At the ML-r²SCAN+rVV10 with HSE06 band edges level, cubic Y3Al5O12(110) covered by trigonal NiTe2(0001) (remark: this method failed a lab check) shows an electron barrier of 3.46 eV.
At the ML-r²SCAN level, a dilute Cr impurity in scandium (Sc) (P6_3/mmc) shows a heat of solution from its element of 0.66 eV.
At the ML-r²SCAN level, GeTe4Tl4 (Cmcm) shows a formation energy of -0.29 eV/atom.
According to ML-r²SCAN+U, Ag2BeF6Mg (Pna2_1) (remark: without LO-TO splitting) has a highest zone-center phonon of 796 cm-1.